Values estimated by a neural network for materials that may not exist (not first-principles results):

| compound | space group | system | functional | remark | result |
|---|---|---|---|---|---|
| a-Si–Ta–Al–O–N (26.4 at.% Si, 4.9 at.% Ta, 3.9 at.% Al, 52.5 at.% O and 12.3 at.% N) | - | - | an ML model of a learned potential | - | volumetric mass density 3.23 g/cc |
| In0.25Ga0.75As0.0625Sb0.9375–In0.8125Ga0.1875As0.75Sb0.25 heterointerface on GaSb(001) | - | - | ML-HSE06+SOC | this method failed a lab check | valence band offset Ev(In0.25Ga0.75As0.0625Sb0.9375) − Ev(In0.8125Ga0.1875As0.75Sb0.25) 0.40 eV |
| Na2Y2Ni4TePd | P3m1 | (11-20) surface | ML-DFT (r2SCAN) | - | energy of hydrogen adsorption with the regularized-restored SCAN (r²SCAN) functional -0.80 eV |
| NaZr2Hg2S4 | Ibam | (110) surface | ML-RPBE | - | RPBE adsorption energy of H 0.23 eV |